ML estimates for possibly hypothetical materials

Calculations on Li substituting for Cd (LiCd) in orthorhombic CdHf24O49Sr2 (Pnma, No. 62) with ML-DD-RSH-CAM (remark: further charges may be stable) yield a (0/−) level relative to the valence band maximum of 0.8 eV.
With ML-DD-RSH-CAM, we obtain for Li substituting for Sr (LiSr) in tetragonal ordered Ba0.75Sr2.25Cu2O4 (P4/mmm, No. 123) (remark: further charges may be stable) a (0/−) level relative to the valence band maximum of 1.5 eV.
Calculations on Cl substituting for S (ClS) in trigonal BaCu2GeS4 (P3_121, No. 152) with ML-hybrid DFT (HSE06) (remark: further charges may be stable) yield a (0/−) level relative to the valence band maximum of 1.5 eV.
With ML-r²SCAN with HSE06 band edges, we obtain for Nb substituting for Hf (NbHf) in tetragonal BiGaHf2Pd2 (I-42d, No. 122) (remark: further charges may be stable) a (0/−) level relative to the valence band maximum of 0.6 eV.
With ML-DD-RSH-CAM, we obtain for O substituting for As (OAs) in rhombohedral As2Rb6TeZn (R3m, No. 160) (remark: further charges may be stable) a (0/−) level relative to the valence band maximum of 2.3 eV.
With ML-hybrid DFT (HSE06), we obtain for Na on Ba's site in BaLa2PdO5 (P4/mbm) (remark: further charges may be stable) a (0/−) level relative to the valence band maximum of 0.4 eV.
Calculations on K on Ca's site in Ca2Ge (Pnma) with ML-hybrid DFT (HSE06) (remark: further charges may be stable) yield a (0/−) level relative to the valence band maximum of 0.0 eV.
Calculations on O substituting for F (OF) in Ruddlesden-Popper F7K3Zn2 with ML-r²SCAN with HSE06 band edges (remark: further charges may be stable) yield a (0/−) level relative to the valence band maximum of 3.2 eV.
Calculations on Ir on Ti's site in Ba2TiO4 (P21/c) with ML-hybrid DFT (HSE06) (remark: further charges may be stable) yield a (0/−) level relative to the valence band maximum of 3.5 eV.
With ML-r²SCAN with HSE06 band edges, we obtain for Si substituting for N (SiN) in monoclinic LiN4ReSr2 (P2_1/m, No. 11) (remark: further charges may be stable) a (0/−) level relative to the valence band maximum of 1.9 eV.
With ML-DD-RSH-CAM, we obtain for B substituting for Al (BAl) in tetragonal Al2CdTe4 (I-4, No. 82) (remark: further charges may be stable) a (0/−) level relative to the valence band maximum of 2.2 eV.
With ML-hybrid DFT (HSE06), we obtain for a Se antisite on the Cr site (SeCr) in monoclinic Cr2Se4Zn (Cm, No. 8) (remark: further charges may be stable) a (0/−) level relative to the valence band maximum of 0.9 eV.